Task: estimate the ML-DFT (r2SCAN) result for Zn<sub>4</sub>AuSc<sub>5</sub> (No. 123).
Answer: transverse contraction ratio 0.268

Task: estimate the ML-DFT (r2SCAN) result for BaLaAu2Ge2 (Imm2).
Answer: transverse contraction ratio 0.313

Task: estimate the ML-DFT (r2SCAN) result for Ti5Co4Ir4Au3 (Imm2).
Answer: transverse contraction ratio 0.322

Task: estimate the ML-r2SCAN+U result for NiB<sub>2</sub>SnO<sub>6</sub> (No. 146).
Answer: transverse contraction ratio 0.285

Task: estimate the ML-DFT (r2SCAN) result for W3CrGa4 (Amm2).
Answer: transverse contraction ratio 0.301

Q: What does ML-DFT (r2SCAN) give for RuSn<sub>9</sub>AgMnTiSr<sub>2</sub> (No. 216)?
A: The transverse contraction ratio is 0.319.

Q: What does ML-DFT (r2SCAN) give for Ba3CuCo4 (I4/mmm)?
A: The transverse contraction ratio is 0.316.

Q: What does ML-DFT (r2SCAN) give for Ca2GeSe4 (Pca21)?
A: The transverse contraction ratio is 0.293.

Task: estimate the ML-DFT (r2SCAN) result for La24NiAg8Ir7 (Cmcm).
Answer: transverse contraction ratio 0.359

Q: What does ML-DFT (r2SCAN) give for Pt<sub>8</sub>B<sub>2</sub>S (No. 123)?
A: The transverse contraction ratio is 0.404.

Q: What does ML-DFT (r2SCAN) give for Zn<sub>8</sub>Zr<sub>3</sub>La<sub>3</sub> (No. 139)?
A: The transverse contraction ratio is 0.309.

Q: What does ML-DFT (r2SCAN) give for Pd<sub>6</sub>Ga<sub>5</sub>V<sub>4</sub>MnHf (No. 107)?
A: The transverse contraction ratio is 0.344.